| formula | space group | system | method | remark | result |
|---|---|---|---|---|---|
| Li<sub>8</sub>Sr<sub>2</sub>Al<sub>2</sub>Sb<sub>2</sub>Se<sub>5</sub> | R-3m | neutral Se vacancy (VSe), selenium chemical potential at its upper limit | ML-r2SCAN | - | ΔE<sub>f</sub> 5.12 eV |
| Ac4Ni3Ir | Pmm2 | - | ML-r2SCAN | - | predicted electronic band gap 0.00 eV |
| VSe<sub>4</sub>(10-1) slab | C2/c | from the bulk band edges | ML-r2SCAN+rVV10 | - | ionization potential (IP) 4.97 eV |
| CeMnFeB6 | Pbam | - | ML-r2SCAN | - | ΔE<sub>f</sub> -0.52 eV/atom |
| TiN(001) in contact with ZnWO<sub>4</sub>(010) (wolframite structure) | - | - | ML-r2SCAN+rVV10 | this method failed a lab check | separation work 1.10 J m-2 |
| SrVO<sub>2</sub>(SeO<sub>3</sub>)F | Pbca | N replacing O (N<sub>O</sub>), at the defect's most favorable μ limit | ML-r2SCAN with HSE06 band edges | further charges may be stable | formation energy (E<sub>F</sub> = E<sub>g</sub>/2) 4.14 eV |
| amorphous Si84Co16 at 2.439 g/cm³ | - | - | ML-r2SCAN+rVV10 | a learned potential made the glass | formation energy per atom 0.14 eV/atom |
| post-titanite CaGe<sub>2</sub>O<sub>5</sub> | - | Cl replacing O (ClO), at the defect's most favorable μ limit | ML-r2SCAN with HSE06 band edges | further charges may be stable | formation energy (E<sub>F</sub> = E<sub>g</sub>/2) 1.78 eV |
| Ba<sub>24</sub>Sr<sub>11</sub>CrO<sub>36</sub> | Pm | - | ML-r2SCAN | - | effective mass of a hole (m*<sub>h</sub>) 22.9 m₀ |
| MnRhCu<sub>6</sub>(331) slab | Fm-3m | - | ML-r2SCAN | - | surface formation energy 1.80 J m-2 |
| Be<sub>4</sub>Sb<sub>2</sub>Te<sub>3</sub> | Pmma | - | ML-HSE06+D3 | - | predicted electronic band gap 1.13 eV |
| C<sub>24</sub>H<sub>40</sub>O<sub>2</sub>Ge<sub>2</sub> | P-1 | - | ML-r2SCAN+rVV10 | - | effective mass of a hole (m*<sub>h</sub>) 9.2 m₀ |
| CdCo<sub>2</sub>O<sub>4</sub> spinel | - | temperature: 300 | ML-r2SCAN | - | direction-averaged phonon thermal conductivity of the isotopically pure crystal at 300 K from the Boltzmann transport equation with r2SCAN 24.4 W/(m K) |
| Ho<sub>6</sub>Cd<sub>3</sub>Bi<sub>6</sub>PbS<sub>22</sub> | P2<sub>1</sub>/m | - | ML-HSE06 | 4f levels left out | predicted electronic band gap 1.94 eV |
| La<sub>4</sub>MgAl<sub>13</sub>W<sub>2</sub> | P-1 | - | ML-r2SCAN | - | predicted electronic band gap 0.00 eV |
| Hf2SiC2 | R3m | - | ML-r2SCAN | - | intrinsic resistivity at 300 K 18.0 μΩ·cm |